Surrogate-model predictions

Q: What does ML-predicted r2SCAN+rVV10 give for Pnma PbCl2(001) on Fm-3m LiF(100)?
A: The work of separation is 0.26 J/m².

Task: estimate the ML-predicted r2SCAN+rVV10 result for Pnma Co2Si(100) on Cmce Ga(001).
Answer: work of separation 3.48 J/m²

Task: estimate the ML-predicted r2SCAN+rVV10 result for Fm-3m TiN(100) on R-3m SrSn2As2(0001).
Answer: work of separation 0.55 J/m²

Task: estimate the ML-predicted r2SCAN+rVV10 result for the Ce(111)/Ti-terminated Ti2SC(0001) interface (remark: this method has passed no lab check, and failed one on pairs that react).
Answer: work of separation 2.9 J/m²

Q: What does ML-predicted r2SCAN+rVV10 give for the AlB2-type YSi2(11-20)/Fe(110) interface?
A: The work of separation is 3.21 J/m².

Q: What does ML-predicted r2SCAN+rVV10 give for the ScB12(111)/BeO(10-10) interface (remark: this method failed a lab check: work of separation)?
A: The work of separation is 1.82 J/m².

Task: estimate the ML-predicted r2SCAN+rVV10 result for the Y2C(10-14)/MgSiN2(010) interface (remark: this method failed a lab check: work of separation).
Answer: work of separation 2.88 J/m²

Q: What does ML-predicted r2SCAN+rVV10 give for CoAl(110) on YSi(111) (CrB structure) (remark: this method has passed no lab check, and failed one on pairs that react)?
A: The work of separation is 2.72 J/m².

Task: estimate the ML-predicted r2SCAN+rVV10 result for F-43m InSb(110) on F-43m TbNiSb(110).
Answer: work of separation 1.65 J/m²

Q: What does ML-predicted r2SCAN+rVV10 give for the hexagonal GaN(0001)A/trigonal SiO2(10-10) interface?
A: The work of separation is 3.52 J/m².

Q: What does ML-predicted r2SCAN+rVV10 give for F-43m GaSb(111)B on R3m Sb2TeSe2(0001)?
A: The work of separation is 0.24 J/m².

Q: What does ML-predicted r2SCAN+rVV10 give for the SrZnO2(001)/hexagonal BN(0001) interface?
A: The work of separation is 0.58 J/m².

Q: What does ML-predicted r2SCAN+rVV10 give for the LaMg3(110)/Be(10-10) interface?
A: The work of separation is 2.37 J/m².

Task: estimate the ML-predicted r2SCAN+rVV10 result for the NbTe4(100)/ThSiO4(100) interface (remark: this method failed a lab check: work of separation).
Answer: work of separation 0.54 J/m²

Task: estimate the ML-predicted r2SCAN+rVV10 result for the YGe(010)/NaInS2(10-14) interface (remark: this method failed a lab check: work of separation).
Answer: work of separation 1.34 J/m²

Task: estimate the ML-predicted r2SCAN+rVV10 result for P213 CoSi(100) on P6/mmm SrPd5(10-10).
Answer: work of separation 3.53 J/m²

Q: What does ML-predicted r2SCAN+rVV10 give for Ru(0001) on MoSi-ended Mo3Si(001) (A15 structure) (remark: this method has passed no lab check, and failed one on pairs that react)?
A: The work of separation is 4.91 J/m².

Task: estimate the ML-predicted r2SCAN+rVV10 result for the TaN(10-10) (P-6m2)/CuAl(11-2) interface.
Answer: work of separation 2.08 J/m²

Q: What does ML-predicted r2SCAN+rVV10 give for the Na(100)/SrMg(111) interface?
A: The work of separation is 0.71 J/m².

Task: estimate the ML-predicted r2SCAN+rVV10 result for the Ru2B3(10-11)/SnO2(100) interface (remark: this method failed a lab check: work of separation).
Answer: work of separation 2.7 J/m²

Task: estimate the ML-predicted r2SCAN+rVV10 result for the V(110)/PtS(101) interface (remark: this method failed a lab check: work of separation).
Answer: work of separation 4.02 J/m²

Q: What does ML-predicted r2SCAN+rVV10 give for the Sc2C(01-11)/Zr(0001) interface?
A: The work of separation is 2.67 J/m².

Task: estimate the ML-predicted r2SCAN+rVV10 result for the Ta2AlC(0001)/LaRh2(100) interface.
Answer: work of separation 4.5 J/m²

Task: estimate the ML-predicted r2SCAN+rVV10 result for the Ni3Sn4(001)/Bi(0001) interface.
Answer: work of separation 0.86 J/m²

Task: estimate the ML-predicted r2SCAN+rVV10 result for the RbDyO2(10-14)/ZnCN2(110) interface.
Answer: work of separation 0.79 J/m²

Q: What does ML-predicted r2SCAN+rVV10 give for the TaTe2(20-1)/NbPd3(101) interface?
A: The work of separation is 2.15 J/m².

Q: What does ML-predicted r2SCAN+rVV10 give for the LaPb3(100)/HfN(100) interface?
A: The work of separation is 1.51 J/m².

Task: estimate the ML-predicted r2SCAN+rVV10 result for the FeAl6(100)/CrO2(100) interface.
Answer: work of separation 2.45 J/m²

Task: estimate the ML-predicted r2SCAN+rVV10 result for the In(101)/Hf(0001) interface.
Answer: work of separation 2.8 J/m²

Task: estimate the ML-predicted r2SCAN+rVV10 result for the Ag3PS4(100)/TbAsO4(100) interface.
Answer: work of separation 0.63 J/m²

Q: What does ML-predicted r2SCAN+rVV10 give for the Ag2SO4(001)/ZnGa2O4(111) interface?
A: The work of separation is 1.59 J/m².

Q: What does ML-predicted r2SCAN+rVV10 give for the Sc(0001)/corundum-structured Al2O3(11−20) interface (remark: this method failed a lab check: a work of adhesion's change between two substrates)?
A: The work of separation is 2.31 J/m².